Estimated by a model fitted to DFT

Cu3Au(111)/B-terminated titanium diboride (0001) by ML-r2SCAN+rVV10 (remark: this method has passed no lab check, and failed one on pairs that react) => work of interfacial separation per unit area 3.63 J m-2
tetragonal copper indium sulfide (101) covered by rhombohedral molybdenum disulfide (0001) by ML-r2SCAN+rVV10 => interface separation energy 0.26 J m-2
hexagonal PtSb(10-11) covered by cubic Co2MnSi(110) by ML-r2SCAN+rVV10 => interface separation energy 2.74 J m-2
Pm-3n W(111) on P63/mmc GaS(0001) by ML-r2SCAN+rVV10 (remark: this method failed a lab check: work of separation) => interface separation energy 1.82 J m-2